Compound  Method  Remark  n-type SBH [eV]
Ni(111)–HfSe<sub>2</sub> monolayer interface  ML-r2SCAN+rVV10 with HSE06 band edges  this method failed a lab check  0.23
Ni(111)–MoSi<sub>2</sub>N<sub>4</sub> monolayer interface  ML-r2SCAN+rVV10 with HSE06 band edges  this method failed a lab check  0.23